* BaAu2P4(001)/BP(110) junction: ML-r2SCAN+rVV10 with HSE06 band edges CBM of the film relative to the substrate -1.0 eV
* HfS2(0001)/SiC(110) (F-43m) junction: ML-r2SCAN+rVV10 with HSE06 band edges CBM of the film relative to the substrate -0.5 eV
* Rb2S(111)/Cu2ZnSiS4(010) junction: ML-r2SCAN+rVV10 with HSE06 band edges CBM of the film relative to the substrate 2.0 eV
* Ca4As2O(101)/NaErS2(10-11) junction, coincidence cell 3: ML-r2SCAN+rVV10 with HSE06 band edges (remark: 4f levels left out) CBM of the film relative to the substrate 0.8 eV